ML-r2SCAN+rVV10 with HSE06 band edges predicts that platinum(111) in contact with Ti-ended calcium titanate (010) (orthorhombic perovskite structure) has a Schottky barrier Φn of 1.11 eV. ML-r2SCAN+rVV10 predicts that amorphous Mg0.92Al0.08O0.057N0.655 (remark: a learned potential made the glass) has a modulus of elasticity of 113 GPa. ML-HSE06 predicts that K2Mn3S4 (Ibam) has an optical permittivity ε_opt of 4.21. ML-r²SCAN gives Ra2ScGaO5 (Imma) (remark: without LO-TO splitting) an ω_max(Γ) of 741 cm-1.